Estimated by a model fitted to DFT

silver(111)/hexagonal zinc sulfide (10-10) [4H polytype] by estimated r2SCAN+rVV10 (remark: this method failed a lab check: work of separation) → work of separation 0.92 J/m²
CuZn(110) bonded to B-ended yttrium diboride (0001) by estimated r2SCAN+rVV10 (remark: this method has passed no lab check, and failed one on pairs that react) → work of separation 3.99 J/m²
zirconium trialuminide (001)/tantalum dioxide (100) by estimated r2SCAN+rVV10 → work of separation 1.97 J/m²
discandium carbide (10-10)/neodymium monotelluride (100) by estimated r2SCAN+rVV10 → work of separation 1.26 J/m²
R-3m KLaTe2(10-14) on Pnma SrCaGe(100) by estimated r2SCAN+rVV10 → work of separation 0.64 J/m²
Ta4AlC3(0001)/ScPt3(111) by estimated r2SCAN+rVV10 → work of separation 4.92 J/m²
rhodium(111)/RuGa2(111) by estimated r2SCAN+rVV10 (remark: this method failed a lab check: work of separation) → work of separation 3.72 J/m²
silver(001) bonded to graphite-structured carbon(0001) by estimated r2SCAN+rVV10 (remark: this method failed its lab check) → work of separation 0.45 J/m²